A fitted model's guesses.

RhTe2 on InGaP2(110) by ML-r2SCAN => interface energy 0.56 J/m²